Learned estimates of DFT results for possibly hypothetical materials (not calculations)

According to ML-r2SCAN with HSE06's shift, amorphous aluminum strontium oxide (Sr/(Al+Sr) = 0.34) (remark: a learned potential made the glass; this method failed a lab check) has an estimated optical gap E_opt from Tauc extrapolation of 5.20 eV.
At the ML-HSE06 with spin–orbit coupling level, Al0.0625Ga0.9375As0.1875Sb0.8125/GaSb on In0.2Ga0.8As(001) (remark: this method failed a lab check) shows a barrier height for holes going from Al0.0625Ga0.9375As0.1875Sb0.8125 to GaSb of -0.19 eV.
According to ML-r2SCAN+U and HSE06, NiSnF6·6H2O [R-3] has an electronic dielectric constant of 2.11.
According to ML-r²SCAN, MgB2Se4 [P1] has an estimated band-gap energy of 2.50 eV.